Surrogate-model predictions for possibly hypothetical materials

amorphous Mg42Sb34La24 oxide; ML-hybrid DFT (HSE06) (remark: a learned potential made the glass); estimated gap with tail states: 4.4 eV
Bi25GaO39 (P1), N on O's site; ML-r2SCAN with HSE06 band edges (remark: further charges may be stable); transition level above valence band (+1/0): 0.6 eV
AlCuPu2S4 (Cmcm); ML-hybrid DFT (HSE06); estimated band gap: 0.6 eV
hafnium aluminum silicide HfAl3Si (P4/nmm, No. 129); ML-DFT (r2SCAN) (remark: without LO-TO splitting); top optical phonon: 405 cm⁻¹
mercury zinc telluride HgZnTe2 (Pna2_1, No. 33), evaluated at temperature T = 300 K; ML-r2SCAN+rVV10; isotopically pure lattice thermal conductivity: 0.9 W/(m K)
Hf2Nb2CuRhC2 (P2/m, No. 10); ML-DFT (r2SCAN); shear modulus: 81 GPa
Ta2Pd3 intermetallic (I4/mmm, No. 139), (001) surface plane; ML-DFT (r2SCAN); work function: 4.4 eV
In0.5625Al0.4375As0.4375Sb0.5625–In0.5625Ga0.4375P0.375Sb0.625 heterointerface, coherently strained to (110)-oriented InAs; ML-HSE06+SOC (remark: this method failed a lab check); hole barrier from the first layer into the second: -0.1 eV